Estimated by a model fitted to DFT

Calculations on substitutional Sc on the Zr sublattice paired with a Se_O substitution in baddeleyite (ZrO2) with ML-estimated HSE06 yield a stabilization energy of the pair in Sc_Zr(-1) + Se_O(+2) → Sc_Zr–Se_O(+1) of 0.89 eV.
Calculations on As on C's site next to As on C's site in 4H-SiC in P63mc with estimated HSE06 yield a defect-pair binding energy for As_C(+1) + As_C(+1) + 2 e⁻ → As_C–As_C(0) of -0.34 eV.
With estimated HSE06, we obtain for interstitial vanadium (V, which isn't a vacancy) next to interstitial vanadium (V, which isn't a vacancy) in diamond cubic Si in Fd-3m a binding energy (neutral pair from neutral constituents, energy cost of separating the pair) of 1.5 eV.
With ML-predicted HSE06, we obtain for a complex of Al in place of one Mo atom and a Ba_Mo substitution in bulk 2H-MoS2 an energy released by the reaction Al_Mo(-1) + Ba_Mo(0) → Al_Mo–Ba_Mo(-1) of 1.38 eV.
Calculations on an interstitial Co atom in the first coordination shell of H at an interstitial site in HfO2 in Pca21 with estimated HSE06 yield a binding energy evaluated at the host's own trapped hole's level of -0.36 eV.
With ML-predicted HSE06, we obtain for the Ge_Zr-F_i pair in Hf0.5Zr0.5O2 in hafnia's polar orthorhombic form, with Hf and Zr in alternate (001) planes an energy gain upon Ge_Zr(+1) + F_i(0) → Ge_Zr–F_i(+1) of 0.45 eV.
Calculations on F occupying one O site and Mn on the Si sublattice on neighbouring sites in orthorhombic Si2N2O with estimated HSE06 yield a pair binding energy (F_O(+1) + Mn_Si(0) → F_O–Mn_Si(+1)) of 0.69 eV.
Calculations on interstitial Fe with a vacancy on the Zn sublattice as its nearest neighbour in zinc-blende ZnTe with ML-predicted HSE06 yield a binding energy associated with v_Zn(-1) + Fe_i(+1) → v_Zn–Fe_i(0) of 1.43 eV.
With ML-predicted HSE06, we obtain for one Ga atom in place of a host Cu atom directly beside a single Mo atom replacing Cu in cuprite Cu2O a binding energy (positive if they attract) (Fermi level at the conduction band's bottom) of 0.12 eV.
With ML-predicted HSE06, we obtain for the nearest-neighbour pair of the Zr-on-Al substitution and substitutional Ag on the Al site in α-Al2O3 a binding energy (positive if they attract) (between neutral defects) of 5.7 eV.
Calculations on substitutional aluminum on the gallium sublattice paired with arsenic in place of one gallium atom in zinc-blende GaAs with ML-predicted HSE06 yield a binding energy in the neutral charge state of 0.08 eV.
With ML-HSE06, we obtain for the 1NN complex of a single As atom replacing C with one Y atom in place of a host C atom in C in Fd-3m a binding energy (positive if they attract) (Fermi level at the valence band's top) of 0.26 eV.